Machine-learning estimates, not calculations

compound  space group  system  theory  remark  result
zinc-blende GaP  F-43m  N on P's site next to Y on Ga's site  ML-predicted HSE06  -  binding energy (Fermi level at the conduction band's bottom) 0.61 eV
hexagonal La2O3  -  Ta at a site normally held by La immediately neighbouring substitutional Zr on the La site  surrogate HSE06  shallow levels aren't counted  +1/0 thermodynamic level (from VBM) 4.68 eV
diamond (C)  -  nearest-neighbor pair of La on the C site and K replacing a C atom  estimated HSE06  -  binding energy (positive if they attract) (K_C(-1) + La_C(-1) → K_C–La_C(-2)) 5.61 eV
CaF2  Fm-3m  interstitial tantalum diffusion, fluorite-type, charge +3  estimated r2SCAN  -  energy barrier for diffusion (excluding formation) 2.63 eV
HfZrO4  Pc  nearest-neighbor pair of substitutional strontium on the hafnium sublattice and a Ge_Zr substitution, an ordered alloy  ML-estimated HSE06  -  association energy for Ge_Zr(0) + Sr_Hf(0) → Ge_Zr–Sr_Hf(0) 1.02 eV
ZnSe  -  vacancy-assisted Sc on Zn sites (with V_Zn), q = -1, zinc-blende  surrogate HSE06  -  kinetic barrier to long-range diffusion 1.47 eV
β-Ga2O3  -  F_i-F_i pair  ML-predicted HSE06  shallow levels aren't counted  position of the +1/0 level above the VBM 0.57 eV
hexagonal BN  -  extra, interstitial Cl atom beside N on the B site  surrogate HSE06  shallow levels aren't counted  +1/0 thermodynamic level (from VBM) 2.81 eV
germanium  -  Ru interstitial, q = +1  ML-predicted HSE06  -  kinetic barrier to long-range diffusion 0.63 eV
bulk 2H-WS2  -  Al on W's site next to Al on W's site  surrogate HSE06  -  binding energy with the Fermi level at the valence band's top -0.31 eV
β-Si3N4  P63/m  complex of Mg at a Si site and interstitial Fe  surrogate HSE06  shallow levels aren't counted  0/-1 ionization level above the VBM 1.98 eV
α-Al2O3  -  N-on-O substitution in the first coordination shell of the As_Al substitutional defect  ML-predicted HSE06  -  binding energy (positive if they attract) (As_Al(+2) + N_O(0) → As_Al–N_O(+2)) 0.6 eV
hexagonal GaN  -  nearest-neighbour pair of I on the N sublattice and an extra Na atom between lattice sites  estimated HSE06  -  binding energy (positive if they attract) (I_N(0) + Na_i(+1) → I_N–Na_i(+1)) 0.27 eV
SiGe, ordered as zinc blende (the real alloy is random)  -  B in place of one Ge atom paired with Be on the Si site  estimated HSE06  -  binding energy of the -3 complex -1.07 eV
zinc-blende InP  F-43m  W-on-In substitution with a single Cd atom replacing In as its nearest neighbour  ML-estimated HSE06  shallow levels aren't counted  energy of the +1/0 transition above the valence band top 0.98 eV
HfO2  Pca21  nearest-neighbour pair of Sr substituting for Hf and a single Co interstitial  estimated HSE06  -  reaction energy gain for Sr_Hf(-2) + Co_i(+1) → Sr_Hf–Co_i(-1) 0.72 eV